ML estimates for known or invented materials (not simulated directly)

ML-r2SCAN gives MgRuRhP2 (I4/mmm, no. 139) a shear modulus of 70 GPa.